Estimated by a model fitted to DFT

1. zinc-blende GaAs (F-43m), substitutional Sn on the Ga sublattice beside substitutional Br on the As sublattice: ML-HSE06 charge-conserving binding energy for Br_As(0) + Sn_Ga(+1) → Br_As–Sn_Ga(+1) 0.34 eV
2. wurtzite AlN, nearest-neighbor pair of substitutional manganese on the aluminum sublattice and iron in place of one aluminum atom: estimated HSE06 (remark: shallow levels aren't counted) ε(0/-1) referenced to the valence band edge 2.24 eV
3. β-Ga2O3, H_i-Na_i pair: estimated HSE06 binding energy (positive if they attract) (H_i(+1) + Na_i(+1) + 2 e⁻ → H_i–Na_i(0)) 0.01 eV
4. bixbyite In2O3 (Ia-3), interstitial Na next to interstitial O: surrogate HSE06 binding energy (positive if they attract) (Fermi level at the host's own trapped hole's level) -0.74 eV
5. CdTe, interstitial Mo carrying total charge +2, zinc-blende: surrogate r2SCAN rate-limiting migration barrier 0.87 eV
6. α-Al2O3, complex of lithium substituting for aluminum and the aluminum vacancy: estimated HSE06 complex binding energy, Li_Al(-2) + v_Al(0) → Li_Al–v_Al(-2) 0.65 eV
7. zinc-blende SiGe, single O interstitial paired with an extra C atom between lattice sites at nearest-neighbour distance, an ordered alloy: estimated HSE06 (remark: shallow levels aren't counted) ε(+1/0) referenced to the valence band edge 0.11 eV
8. baddeleyite-type HfO2, Nb_Hf-Co_i pair: estimated HSE06 binding energy at E_F = the host's own trapped hole's level -0.5 eV